Machine-learning estimates for real and hypothetical materials:

Task: estimate the ML-HSE06 result for the F_O defect in CaAg2MgV2O8 (space group #147) (remark: further charges may be stable).
Answer: transition level above valence band (+1/0) 2.4 eV